# Machine-learning estimates (not calculations)

Within ML-r2SCAN, ZrCo4Ag (space group F-43m) is found to have a plasma frequency of 3.8 eV.

Within ML-r2SCAN, La7Sn3C2 (space group #65) is found to have a plasma frequency of 2.1 eV.